Surrogate-model predictions

surrogate DFT-HSE06 predicts that Re on B's site next to interstitial H in h-BN (P63/mmc) has a complex binding energy (neutral pair from neutral constituents, > 0 is attractive) of 3.75 eV.
estimated DFT-HSE06 predicts that a Re–Ni defect pair (Re(W)–Ni(i)) in 2H-WSe2 has a complex binding energy ((Re(W)-Ni(i))′ formed from Re(W)′ + Ni(i)^{×}, > 0 is attractive) of 0.19 eV.
ML-DFT-HSE06 predicts that a Cd–Sc defect pair (Cd(Zr)–Sc(Zr)) in ordered Hf0.5Zr0.5O2 (Pc, No. 7) (chemically ordered alloy) has a complex binding energy ((Cd(Zr)-Sc(Zr))′ formed from Cd(Zr)^{×} + Sc(Zr)′, > 0 is attractive) of 0.45 eV.
surrogate DFT-HSE06 predicts that Br on O's site next to Y on Hf's site in monoclinic HfO2 (P21/c) has a complex binding energy ((Br(O)-Y(Hf))^{••} formed from Br(O)^{•••} + Y(Hf)′, > 0 is attractive) of 1.02 eV.
surrogate DFT-HSE06 gives a vacancy–Be defect pair (Vac(Si)–Be(i)) in low quartz (SiO2) a complex binding energy ((Vac(Si)-Be(i))^{•} formed from Vac(Si)′ + Be(i)^{••}, > 0 is attractive) of 4.95 eV.
ML-predicted DFT-HSE06 gives a Fe–Te defect pair (Fe(Ga)–Te(N)) in GaN a complex binding energy (n-type limit, E_F = E_c, > 0 is attractive) of 1.11 eV.
surrogate DFT-HSE06 gives La on In's site next to S on O's site in bixbyite In2O3 (Ia-3) a complex binding energy ((La(In)-S(O))^{×} formed from La(In)^{×} + S(O)^{×}, > 0 is attractive) of -0.12 eV.
estimated DFT-HSE06 gives an I–vacancy defect pair (I(P)–Vac(In)) in InP a complex binding energy ((I(P)-Vac(In))^{×} formed from I(P)^{••} + Vac(In)′′, > 0 is attractive) of 2.23 eV.
estimated DFT-HSE06 predicts that a La–N defect pair (La(Ga)–N(i)) in β-Ga2O3 (C2/m, No. 12) has a complex binding energy ((La(Ga)-N(i))′ formed from La(Ga)^{×} + N(i)′, > 0 is attractive) of 0.36 eV.
ML-predicted DFT-HSE06 gives an Y–Zr defect pair (Y(Si)–Zr(Si)) in Si2N2O (Cmc21, No. 36) a complex binding energy ((Y(Si)-Zr(Si))′ formed from Y(Si)′ + Zr(Si)^{×}, > 0 is attractive) of 0.17 eV.
ML-predicted DFT-HSE06 gives a Li–vacancy defect pair (Li(Be)–Vac(Be)) in wurtzite BeO a complex binding energy (neutral pair from neutral constituents, > 0 is attractive) of 1.51 eV.
ML-estimated DFT-HSE06 predicts that Sn on Si's site next to interstitial K in zinc-blende SiGe (F-43m) (an ordered alloy) has a complex binding energy (E_F = E_v + E_g/2, > 0 is attractive) of 0.11 eV.
surrogate DFT-HSE06 gives a Cl–vacancy defect pair (Cl(C)–Vac(Si)) in zinc-blende SiC a complex binding energy ((Cl(C)-Vac(Si))′ formed from Cl(C)^{•} + Vac(Si)′ + e⁻, > 0 is attractive) of 5.05 eV.
ML-DFT-HSE06 predicts that a Sr–vacancy defect pair (Sr(Ti)–Vac(O)) in anatase TiO2 (I41/amd, No. 141) has a complex binding energy ((Sr(Ti)-Vac(O))^{×} formed from Sr(Ti)′′ + Vac(O)^{••}, > 0 is attractive) of 0.69 eV.
ML-estimated DFT-HSE06 predicts that a Lu–Si defect pair (Lu(Al)–Si(Al)) in corundum (Al2O3) has a complex binding energy ((Lu(Al)-Si(Al))′ formed from Lu(Al)^{×} + Si(Al)′, > 0 is attractive) of 0.92 eV.
ML-DFT-HSE06 gives F on Si's site next to interstitial H in diamond cubic Si (Fd-3m) a complex binding energy ((F(Si)-H(i))^{•} formed from F(Si)^{×} + H(i)^{•}, > 0 is attractive) of 2.43 eV.
ML-estimated DFT-HSE06 predicts that As on O's site next to N on O's site in rutile SnO2 (P42/mnm) has a complex binding energy (neutral pair from neutral constituents, > 0 is attractive) of 0.97 eV.
ML-predicted DFT-HSE06 predicts that a Be–N defect pair (Be(Zn)–N(S)) in zinc-blende ZnS (F-43m, No. 216) has a complex binding energy (neutral pair from neutral constituents, > 0 is attractive) of 0.6 eV.
ML-DFT-HSE06 gives a C–W defect pair (C(Zr)–W(Zr)) in monoclinic ZrO2 a complex binding energy (E_F = E_v + E_g/2, > 0 is attractive) of 0.97 eV.
ML-predicted DFT-HSE06 predicts that Ni in an interstitial position adjacent to vanadium in an interstitial position in 2H-MoS2 has a complex binding energy ((Ni(i)-vanadium(i))^{••} formed from Ni(i)^{×} + vanadium(i)^{••}, > 0 is attractive) of 0.09 eV.
estimated DFT-HSE06 gives I on As's site next to interstitial C in cubic BAs (F-43m) a complex binding energy (neutral pair from neutral constituents, > 0 is attractive) of 0.65 eV.
ML-DFT-HSE06 predicts that a Ga–I defect pair (Ga(O)–I(O)) in hexagonal La2O3 has a complex binding energy ((Ga(O)-I(O))^{••} formed from Ga(O)^{•} + I(O)^{•}, > 0 is attractive) of 0.95 eV.
surrogate DFT-HSE06 gives a Sn–K defect pair (Sn(Ga)–K(i)) in GaAs a complex binding energy ((Sn(Ga)-K(i))^{×} formed from Sn(Ga)^{•} + K(i)^{•} + 2 e⁻, > 0 is attractive) of -0.07 eV.
ML-DFT-HSE06 predicts that N on O's site next to Ti on Hf's site in HfSiO4 (I41/amd) has a complex binding energy (neutral pair from neutral constituents, > 0 is attractive) of 0.31 eV.
surrogate DFT-HSE06 gives a Fe–Li defect pair (Fe(In)–Li(Zn)) in InGaZnO4 (P2/m, No. 10) (chemically ordered alloy) a complex binding energy (n-type limit, E_F = E_c, > 0 is attractive) of -0.37 eV.
ML-DFT-HSE06 predicts that a Pt–Sb defect pair (Pt(C)–Sb(C)) in cubic diamond (C) has a complex binding energy ((Pt(C)-Sb(C))^{•} formed from Pt(C)^{×} + Sb(C)^{•}, > 0 is attractive) of 0.36 eV.
estimated DFT-HSE06 predicts that a Fe–vacancy defect pair (Fe(Sc)–Vac(Sc)) in cubic Sc2O3 has a complex binding energy ((Fe(Sc)-Vac(Sc))^{•} formed from Fe(Sc)^{•} + Vac(Sc)^{×}, > 0 is attractive) of 0.69 eV.
ML-DFT-HSE06 predicts that a Ga–W defect pair (Ga(La)–W(Al)) in rhombohedral LaAlO3 has a complex binding energy ((Ga(La)-W(Al))^{•} formed from Ga(La)^{×} + W(Al)^{•}, > 0 is attractive) of 0.4 eV.
ML-estimated DFT-HSE06 predicts that S on the N site adjacent to vanadium in an interstitial position in AlN has a complex binding energy ((S(N)-vanadium(i))^{••} formed from S(N)^{•} + vanadium(i)^{•}, > 0 is attractive) of -0.44 eV.
surrogate DFT-HSE06 predicts that a C–Re defect pair (C(Zn)–Re(Zn)) in ZnO has a complex binding energy ((C(Zn)-Re(Zn))^{•••••} formed from C(Zn)^{••} + Re(Zn)^{•••}, > 0 is attractive) of -1.53 eV.
ML-estimated DFT-HSE06 gives a Lu–Na defect pair (Lu(Zr)–Na(Zr)) in zircon-type ZrSiO4 a complex binding energy (neutral pair from neutral constituents, > 0 is attractive) of 0.63 eV.
surrogate DFT-HSE06 predicts that a Cd–P defect pair (Cd(Si)–P(Si)) in β-Si3N4 has a complex binding energy ((Cd(Si)-P(Si))′ formed from Cd(Si)′′ + P(Si)^{•}, > 0 is attractive) of 1.54 eV.